Li2Se2 [R-3m], Li vacancy by ML-HSE (remark: further charges may be stable) -> E(+/0) - E$_{VBM}$ 0.2 eV
monolayer MoSSe (Se side down) on PdBi2 by ML-r²SCAN+rVV10 -> work per unit area to rigidly separate the interface 0.4 J m⁻²
Bi in the Pt matrix (T = 400 K) by ML-r²SCAN -> free energy change per solute atom on segregation from the bulk to grain boundaries -0.8 eV
film of W(110) on BaSO$_{4}$(001) (baryte structure) by ML-r²SCAN+rVV10 with HSE06 band edges -> φ$_{Bn}$ 3.6 eV
triclinic Bi$_{2}$CaS$_{2}$O$_{2}$ [P1, #1] by ML-r²SCAN+rVV10 -> m$_{h}$ 0.7 m0
monoclinic Ti$_{5}$Ag$_{5}$Mn$_{2}$ [C2/m, #12], (311) surface by ML-r²SCAN+rVV10 -> E$_{vac}$ − E$_{F}$ 4.3 eV
junction between PbZr$_{x}$Sn$_{1-x}$O$_{3}$ (x = 0.5) and LaLuO$_{3}$, strained to Ba$_{0.5}$Ca$_{0.5}$Zr$_{0.75}$Ti$_{0.25}$O$_{3}$ (001) by an ML model of a dielectric-dependent hybrid with spin–orbit coupling (remark: this method failed a lab check) -> VBO (PbZr$_{0.5}$Sn$_{0.5}$O$_{3}$ relative to LaLuO$_{3}$) 0.1 eV
hexagonal Pb$_{9}$Hg$_{3}$Ti$_{3}$ZrSe$_{20}$ [P$\bar{6}$m2, #187] by ML-r²SCAN -> estimated bandgap energy 0.6 eV
trigonal Dy$_{4}$Si$_{3}$Te$_{8}$S$_{4}$ [P3$_{1}$, #144], (11$\bar{2}$5) surface by ML-r²SCAN -> E$_{surf}$ 0.4 J m⁻²
orthorhombic GeTe [Pmmn, #59] by ML-HSE -> high-frequency dielectric constant ε$_{∞}$ 32
ScSe(100) on top of CaO(100) by ML-r²SCAN+rVV10 (remark: this method failed a lab check) -> interfacial work of separation 0.6 J m⁻²
FeSc2(PO4)3 [C2], at 300 K by ML-r²SCAN+U -> monoisotopic lattice thermal conductivity 2.4 W/m-K
orthorhombic Sn$_{2}$GaNi$_{8}$ [Immm, #71] by ML-r²SCAN -> plasma frequency 3.8 eV
glassy ZnO-SiO$_{2}$-SnO$_{2}$ (molar ratio 50:25:25) by ML-r²SCAN+rVV10 (remark: a learned potential made the glass) -> formation energy E$_{f}$ -2.0 eV atom⁻¹
monoclinic Ti$_{3}$Si$_{5}$As [C2, #5], (001) surface by an ML model of the study of adsorption in HSE06+D4 (starting from r²SCAN's structures) -> E$_{ads}$ of CO (HSE06+D4) -1.7 eV
crystalline Nb3Pt on amorphous Al2O3 with 4.5 O/nm² between them by ML-r²SCAN (remark: a learned potential made the glass) -> unrelaxed W$_{ad}$ 2.6 J m⁻²
orthorhombic Y$_{2}$SrO$_{4}$ [Pnma, #62], Sr vacancy diffusion, ion charge: 2, path: the easiest by ML-r²SCAN on a learned potential's paths -> barrier height for migration 0.9 eV
glassy ZrO$_{2}$-Bi$_{2}$O$_{3}$-Ta$_{2}$O$_{5}$ (molar ratio 76.5:14.8:8.6) by ML-r²SCAN+rVV10 (remark: a learned potential made the glass) -> formation energy E$_{f}$ -3.1 eV atom⁻¹
LaB$_{6}$ contact on InGaP$_{2}$(110) by ML-r²SCAN -> specific interface energy γ$_{i}$ 1.1 J m⁻²
crystalline MoTa on amorphous ZrO2 with 2 O/nm² between them by ML-r²SCAN (remark: a learned potential made the glass; this method failed a lab check) -> effective metal work function 3.9 eV
CdNiAl3BO8 [Pmc21], (130) surface by ML-r²SCAN+U -> ionization potential 5.8 eV
CuAl$_{2}$(110) on top of In$_{2}$Si$_{2}$O$_{7}$(110) by ML-r²SCAN+rVV10 (remark: this method failed a lab check) -> interfacial work of separation 1.7 J m⁻²
tetragonal ZrCd$_{4}$Ag$_{8}$Si$_{3}$S$_{16}$ [I$\bar{4}$m2, #119] by ML-r²SCAN+rVV10 (remark: without LO-TO splitting) -> highest-frequency Γ mode without LO–TO splitting 522 cm-1
Hf2MnMg [Fm-3m] by ML-r²SCAN -> plasma frequency 3.7 eV